Estimated by a model fitted to DFT

estimated r2SCAN+rVV10 run on film of Fm-3m Co(100) on Pm-3m RbHgF3(100) (remark: this method failed a lab check: work of separation) finished: separation work = 2.1 J m-2